Surrogate-model predictions for known or invented materials:

Q: What does ML-r²SCAN with spin–orbit coupling give for O9H6BrClS (P21/c)?
A: The valence spin splitting is 0.00 meV.

Q: What does ML-r²SCAN with spin–orbit coupling give for Ca3N14 (P21/c, No. 14)?
A: The valence spin splitting is 0.00 meV.